Estimated by a model fitted to DFT

At the ML-r2SCAN+rVV10 level, P63/mmc InGaO3(0001) on P63mc CdBr2(0001) [4H polytype] shows a work of separation of 0.21 J/m2.
According to ML-r2SCAN+rVV10, tetragonal SrO2(001) covered by orthorhombic Sr2Si(100) has a work of separation of 0.81 J/m2.
According to ML-r2SCAN+rVV10, Fm-3m Al(110) on R-3m Ba3P2O8(0001) (remark: this method failed a lab check: work of separation) has a work of separation of 0.4 J/m2.
According to ML-r2SCAN+rVV10, cubic CdF2(111) covered by hexagonal NbN(10-11) (remark: this method failed a lab check: work of separation) has a work of separation of 2.27 J/m2.
At the ML-r2SCAN+rVV10 level, rhombohedral CdCN2(01-12) covered by tetragonal Bi2OS2(001) shows a work of separation of 0.42 J/m2.
According to ML-r2SCAN+rVV10, tetragonal ZrSiS(001) covered by monoclinic Ta2Te3(20-1) has a work of separation of 0.35 J/m2.
According to ML-r2SCAN+rVV10, hexagonal CuI(10-10) covered by monoclinic NbAs2(10-1) (remark: this method failed a lab check: work of separation) has a work of separation of 0.57 J/m2.
According to ML-r2SCAN+rVV10, CuAu(101)/B-terminated ReB2(0001) (remark: this method has passed no lab check, and failed one on pairs that react) has a work of separation of 2.05 J/m2.
According to ML-r2SCAN+rVV10, cubic Co2FeGa(100) covered by cubic Au(100) has a work of separation of 3.6 J/m2.
According to ML-r2SCAN+rVV10, monoclinic TaTe2(20-1) covered by cubic NiSi2(111) has a work of separation of 0.71 J/m2.
At the ML-r2SCAN+rVV10 level, R-3m Sb2Te2Se(0001) on P4/nmm BiOF(001) shows a work of separation of 0.29 J/m2.
According to ML-r2SCAN+rVV10, tetragonal ZrH2(101) covered by cubic FeCo(110) has a work of separation of 3.1 J/m2.